compound; symmetry; case; theory; remark; result
POI3; Pnma; (001) surface; ML-r²SCAN+rVV10; -; surface energy 0.13 J/m2
Co7Rh; Fm-3m; interchange of one Rh atom and one Co atom, charge: 0; ML-r2SCAN; -; energy to exchange two nearby atoms -0.09 eV
NiGe(210) covered by Ir(111); -; -; ML-r²SCAN+rVV10; this method failed a lab check; work of separation 3.25 J/m²
β-AlIn0.25Ga0.75O3/β-Al0.25In0.25Ga1.5O3 on β-Al0.75Ga1.25O3(010); -; -; an ML model of a dielectric-dependent hybrid+SOC; this method failed a lab check; hole barrier from the first layer into the second -0.10 eV
Sr2ZrSiO6 (110); Fm-3m; from the bulk band edges; ML-HSE06; -; ionization energy 7.36 eV
Si0.58Al0.23B0.19O1.049N0.494 glass; -; -; ML-r²SCAN with HSE06's shift; "a learned potential made the glass; this method failed a lab check"; predicted Tauc gap 5.52 eV
MgTi2N3; Immm; -; ML-r2SCAN; -; shear modulus 195 GPa
B4As3S4; P312; (11-22) surface, from the bulk band edges; ML-HSE06; -; ionization energy 5.85 eV
amorphous Pb40As25Ga35; -; -; ML-r²SCAN+rVV10; a learned potential made the glass; formation energy -0.03 eV/atom
K9Ba2Sr3Sb4P33; P2_1/c; -; ML-r²SCAN+rVV10; without LO-TO splitting; top optical phonon 471 cm-1
Zn4Cu4O7; P31m; -; ML-r2SCAN; -; plasma frequency 1.21 eV
I-doped Ru at 700 K; -; -; ML-r2SCAN; -; free energy of segregation to grain boundaries -1.42 eV
Ga4Cu5Ni3Te4AsS9; I-4; -; ML-r2SCAN; -; predicted band gap 0.00 eV
HgMg2P2; P-3m1; neutral V_Hg defect, Hg-rich regime; ML-r²SCAN+rVV10; -; defect formation energy 1.25 eV
Ir(111) contact to 1L-WS2; -; -; ML-r²SCAN+rVV10 with HSE06 band edges; this method failed a lab check; electron barrier 0.86 eV
22.8Al2O3-41.8SiO2-31.6MgO-3.8Y2O3 glass (mol%); -; -; an ML model of a learned potential; -; density 2.83 g/cm³
ordered GaAs0.25P0.75; P-43m; C_As defect; ML-HSE06; further charges may be stable; transition level above valence band (0/-1) 0.03 eV
ZrTe2 contact to 1L-BiOCl; -; -; ML-r²SCAN+rVV10; -; unrelaxed work of separation 0.21 J/m²
96.1Al2O3-3.9SrO glass (mol%); -; -; ML-r2SCAN; a learned potential made the glass; static dielectric constant 8.6
amorphous Zn57Al43 oxide; -; -; ML-r²SCAN+rVV10; a learned potential made the glass; Young's modulus 107 GPa
Na3InSe3 (100); C2/c; -; ML-r2SCAN; -; ionization energy 4.85 eV
β-W(110)/rhombohedral ZnSnF6(01-12) contact; -; -; ML-r²SCAN+rVV10 with HSE06 band edges; this method failed a lab check; electron barrier 0.51 eV
OsO2(101) covered by Nb(110); -; -; ML-r²SCAN+rVV10; this method failed a lab check; work of separation 4.82 J/m²
Ti0.9In0.1O1.95/In2AsP insulator-semiconductor interface; -; -; ML-r²SCAN with hybrid band edges; "a learned potential made the glass; this method failed a lab check"; electron barrier 1.58 eV